# Output of a DFT surrogate for materials that may not exist

GeSi2P4 (space group C2/m) by ML-r2SCAN+rVV10, quasi-harmonic to first order -> r2SCAN-calculated average linear thermal expansivity at T = 300 K 6.4 ppm/K
Mo3GaN5 (space group Pna21) by ML-r2SCAN, quasi-harmonic to first order -> r2SCAN-calculated average linear thermal expansivity at T = 300 K 4.9 ppm/K
HfBa2O4 (space group Pbam) by ML-r²SCAN -> average linear thermal expansion coefficient at 300 K 11.3 ppm/K
VMnN2 (space group I41/amd) by ML-r2SCAN, quasi-harmonic to first order -> r2SCAN-calculated average linear thermal expansivity at T = 300 K 9.1 ppm/K